Estimated by a model fitted to DFT

formula & theory & interfacial work of separation [J/m²] \\
\hline
Pm-3m RuAl(100) on Cmc21 MoP2(010) & surrogate r2SCAN+rVV10 & 4.92 \\